{"compound": "Sn3PTeSe", "space_group": "P21/m", "method": "ML-r2SCAN+rVV10", "interband part of Im ε(ω) at a photon energy of 5 eV": 6.47}